Output of a DFT surrogate:

Ag2CaS2 (I41/amd) / ML-r²SCAN + spin-orbit coupling / SOC-induced conduction-band spin splitting: 0 meV
Ba2NbRb2S8V (P21/m) / ML-r²SCAN+rVV10 / predicted smallest direct band-gap energy Eg,dir: 1.5 eV
BaO12Tl2U3 (C2/m) / ML-r²SCAN+U / volume: 18 Å³ per atom
YSc2Hf (Pnma) / ML-r²SCAN / electronic DOS g(EF): 1.1 per eV per atom
Cu4Se4Zr (I-42m) / ML-r²SCAN / αh: 0.3
Al6SnO11 (C2/m) / ML-r²SCAN / energy separation between the two highest valence bands: 0.17 eV
cubic ZrO2(110) covered by tetragonal AgInS2(101) / ML-r²SCAN+rVV10 / interfacial dipole: 1.9 eV
Ta3B2P (P63/mmc) / ML-r²SCAN / localized surface plasmon resonance quality factor −ε1/ε2 at 633 nm: 0.0
Ge3O6S2Se6Te4 (C2/m), at T = 300 K / ML-r²SCAN / frequency below which phonons contribute 90% of κL: 141 cm-1
AlAsO4 (P3121) / ML-r²SCAN / phonon contribution to the Helmholtz free energy (T = 100 K): 85 meV per atom
Ge6Mn4Zr (Fmm2) / ML-r²SCAN / resistivity × MFP, worst axis: 52 ×10⁻¹⁶ Ω m²
NdSb4Sc3(221) surface (Cmmm) / ML-r²SCAN+rVV10 / mean tensile surface stress (τ11 + τ22)/2: 1.1 N/m